Learned estimates of DFT results for known or invented materials

VS (P-4, #81) was studied in ML-r²SCAN+rVV10, where its lowest plasma frequency equals 0.51 eV.

ScPt<sub>2</sub>Zn<sub>2</sub>Ga<sub>2</sub> (R-3m, #166) was studied in ML-r2SCAN meta-GGA, where its lowest plasma frequency equals 4.24 eV.

VMn<sub>2</sub>Mg (R3m, #160) was studied in ML-r2SCAN meta-GGA, where its lowest plasma frequency equals 2.41 eV.

Pt5W4Zn (P4/mmm) was studied in ML-r2SCAN meta-GGA, where its lowest plasma frequency equals 3.35 eV.

Within ML-r2SCAN meta-GGA, Th4Zr8PdPt2N6 (P3m1) is found to have a lowest plasma frequency of 1.72 eV.

ScZrAg<sub>4</sub> (P4/mmm, #123) was studied in ML-r2SCAN meta-GGA, where its lowest plasma frequency equals 2.01 eV.

Ba<sub>6</sub>Ta<sub>2</sub>Ge<sub>5</sub>Se<sub>11</sub> (P-6m2, #187) was studied in ML-r²SCAN+rVV10, where its lowest plasma frequency equals 0.32 eV.

Ba<sub>6</sub>GeS<sub>2</sub>Cl<sub>3</sub> (C2/m, #12) was studied in ML-r²SCAN+rVV10, where its lowest plasma frequency equals 2.37 eV.

Within ML-r2SCAN meta-GGA, Hf3Zr21Si14F (P2/m) is found to have a lowest plasma frequency of 1.73 eV.

Within ML-r2SCAN meta-GGA, Ni<sub>8</sub>Ag<sub>12</sub>Sn<sub>5</sub>Bi<sub>5</sub> (R-3m, #166) is found to have a lowest plasma frequency of 3.17 eV.

CeFeGa (P-62m, #189) was studied in ML-r2SCAN meta-GGA, where its lowest plasma frequency equals 1.79 eV.

Hf<sub>2</sub>AuTi<sub>3</sub> (R-3m, #166) was studied in ML-r2SCAN meta-GGA, where its lowest plasma frequency equals 2.19 eV.

MnZnSb (P4/nmm) was studied in ML-r2SCAN meta-GGA, where its lowest plasma frequency equals 2.80 eV.

Sr<sub>2</sub>Hf<sub>7</sub>CN<sub>9</sub> (P4/mmm, #123) was studied in ML-r²SCAN+rVV10, where its lowest plasma frequency equals 1.28 eV.

Ba2TiNbZn11 (Imma) was studied in ML-r2SCAN meta-GGA, where its lowest plasma frequency equals 1.74 eV.

LaRh (Cmcm, #63) was studied in ML-r2SCAN meta-GGA, where its lowest plasma frequency equals 2.42 eV.

Within ML-r2SCAN meta-GGA, Zr<sub>14</sub>Ti<sub>13</sub>Fe<sub>4</sub>Co<sub>4</sub>Bi<sub>13</sub> (I-4m2, #119) is found to have a lowest plasma frequency of 1.07 eV.

Within ML-r2SCAN meta-GGA, BaV11 (I41/amd) is found to have a lowest plasma frequency of 1.26 eV.

CaPd<sub>5</sub>As (P4/mmm, #123) was studied in ML-r2SCAN meta-GGA, where its lowest plasma frequency equals 3.76 eV.

Within ML-r2SCAN meta-GGA, Y<sub>6</sub>CoP<sub>3</sub>Te<sub>2</sub> (C2/m, #12) is found to have a lowest plasma frequency of 1.26 eV.

Within ML-r2SCAN meta-GGA, Sc5Zn6 (Pmc21) is found to have a lowest plasma frequency of 1.63 eV.

PFe<sub>3</sub> (P4/mmm, #123) was studied in ML-r2SCAN meta-GGA, where its lowest plasma frequency equals 3.15 eV.

Within ML-r²SCAN+rVV10, Y<sub>6</sub>PtAl<sub>2</sub> (P-62m, #189) is found to have a lowest plasma frequency of 1.40 eV.

MgGeAl<sub>2</sub> (Cmcm, #63) was studied in ML-r2SCAN meta-GGA, where its lowest plasma frequency equals 4.44 eV.